Estimated by a model fitted to DFT

formula; method; remark; work of separation [J/m²]
film of SrAg₅ (112̄1) [P6/mmm] on Zn₂V₂O₇ (110) [C2/m]; surrogate r2SCAN+rVV10; this method failed a lab check: work of separation; 1.13
film of YPd₃ (110) [Pm3̄m] on CaSnO₃ (101̄4) [R3̄]; surrogate r2SCAN+rVV10; this method failed a lab check: work of separation; 2.04
film of ZrC (100) [Fm3̄m] on ZnAl₂S₄ (100) [Fd3̄m]; surrogate r2SCAN+rVV10; this method failed a lab check: work of separation; 0.61
film of PdSe₂ (001) [Pbca] on NaBr (110) [Fm3̄m]; surrogate r2SCAN+rVV10; -; 0.24
P4/mmm NbRu(110) on P-3m1 MgI2(01-11); surrogate r2SCAN+rVV10; this method failed a lab check: work of separation; 1.13
film of Yb (110) [Fm3̄m] on Y₃Ge₅ (001) [Fdd2]; surrogate r2SCAN+rVV10; -; 2.19
film of FePt (101) [P4/mmm] on Sm₂O₂S (011̄1) [P3̄m1]; surrogate r2SCAN+rVV10; this method failed a lab check: work of separation; 1.47
P-3m1 BaMg2As2(10-11) on Pnma YAlO3(001); surrogate r2SCAN+rVV10; -; 1.11
film of Hf₃Si₂ (110) [P4/mbm] on TiAl₃ (001) [I4/mmm]; surrogate r2SCAN+rVV10; -; 3.72
Au (111) bonded to Al-terminated 211 MAX-type Ti₂AlN (0001); surrogate r2SCAN+rVV10; this method has passed no lab check, and failed one on pairs that react; 3.28
F-43m InSb(110) on C2/m HgCdO2(100); surrogate r2SCAN+rVV10; -; 0.81
I4/mmm Pt2Si(100) on P4/nmm PbClF(001); surrogate r2SCAN+rVV10; this method failed a lab check: work of separation; 0.45
film of Hf₅Al₃N (101̄0) [P6₃/mcm] on Ga₂AsP (112) [P4̄m2] [zincblende (110)]; surrogate r2SCAN+rVV10; this method failed a lab check: work of separation; 2.12
film of Fe (110) [Im3̄m] on Sb₂Se₃ (101) [Pnma]; surrogate r2SCAN+rVV10; this method failed a lab check: work of separation; 2.34
film of CuAl₂ (110) [I4/mcm] on RbSmS₂ (0001) [R3̄m]; surrogate r2SCAN+rVV10; this method failed a lab check: work of separation; 0.28
film of NbO (110) [Pm3̄m] on Pr₂O₂Te (103) [I4/mmm]; surrogate r2SCAN+rVV10; this method failed a lab check: work of separation; 1.36
film of ScAl₃ (110) [Pm3̄m] on YPd₃ (111) [Pm3̄m]; surrogate r2SCAN+rVV10; -; 2.91
film of PdGe (111) [Pnma] on BaBr₂ (100) [Pnma]; surrogate r2SCAN+rVV10; this method failed a lab check: work of separation; 0.54
film of Au (111) [Fm3̄m] on YAg (111) [Pm3̄m]; surrogate r2SCAN+rVV10; -; 3.21
Cmcm FeAl6(001) on P63/mmc Ho(10-11); surrogate r2SCAN+rVV10; -; 3.02
film of Fe₃O₄ (100) [Fd3̄m] on GeTe (100) [Fm3̄m]; surrogate r2SCAN+rVV10; this method failed a lab check: work of separation; 1.07
film of Ni₃P (110) [I4̄] on Na₃OCl (110) [Pm3̄m]; surrogate r2SCAN+rVV10; this method failed a lab check: work of separation; 0.87
film of TiSi (001) [Pnma] on ScGe (010) [Cmcm]; surrogate r2SCAN+rVV10; -; 2.19
P63/mmc Re(10-11) on C2/c Cu6Sn5(110); surrogate r2SCAN+rVV10; -; 3.62
film of Nb₅Si₃ (101) [I4/mcm] on TaN (101̄1) [P6̄2m]; surrogate r2SCAN+rVV10; -; 3.44
Im-3m Nb(111) on P63/mmc Dy(0001); surrogate r2SCAN+rVV10; -; 3.1
film of W (111) [Im3̄m] on TaN (101̄0) [P6̄2m]; surrogate r2SCAN+rVV10; -; 4.61
film of TiSi (001) [Pnma] on Bi₂O₂Se (112) [I4/mmm]; surrogate r2SCAN+rVV10; this method failed a lab check: work of separation; 1.64
film of NaMgF₃ (101) [Pnma] on YTaO₄ (001) [P2/c]; surrogate r2SCAN+rVV10; -; 1.63
Zr (0001) bonded to B-type pentoxide-type Ta₂O₅ (110); surrogate r2SCAN+rVV10; this method failed a lab check: a work of adhesion's change between two substrates; 2.53
film of Ni₃Sn₄ (100) [C2/m] on Ni₃B (001) [Pnma]; surrogate r2SCAN+rVV10; -; 4.07
film of PtCoO₂ (011̄2) [R3̄m] on NiGe (101) [Pnma]; surrogate r2SCAN+rVV10; -; 2.45